{"formula": "molybdenum nitride (Mo₁₉N₂₇)", "sg": "P31m, No. 157", "xc": "ML-r²SCAN", "free-carrier plasma frequency [eV]": 1.62}
{"formula": "potassium sodium niobium oxide (K₅Na₁₀Nb₃O₁₅)", "sg": "C2/m, No. 12", "xc": "ML-r²SCAN", "clamped-ion permittivity ε_∞ computed with the r2SCAN functional": 2.83}
{"formula": "tantalum cobalt arsenide (Ta₄Co₅As₅)", "sg": "I4̄, No. 82", "xc": "ML-r²SCAN", "CBM effective mass [m₀]": 1.69}
{"formula": "PtAl₂/InAlAs₂(001) Schottky contact", "xc": "ML-r²SCAN", "interface energy E_int [J m-2]": 0.94}
{"formula": "Li2TeS", "sg": "P1", "xc": "ML-r2SCAN+rVV10", "enthalpy of formation [eV atom⁻¹]": -0.98}
{"formula": "Na-Co-Cu compound NaCo₆Cu₄", "sg": "P6̄m2, No. 187", "case": "(101̄1) face", "xc": "ML-r²SCAN", "surface energy γ [J m-2]": 1.57}
{"formula": "SrCaBiTaO₆", "sg": "R3, No. 146", "xc": "ML-r²SCAN", "ε_∞": 4.58}
{"formula": "Cs₃VCl₆·4H₂O", "sg": "Immm, No. 71", "xc": "ML-r2SCAN+U and HSE06", "static dielectric constant": 6.15}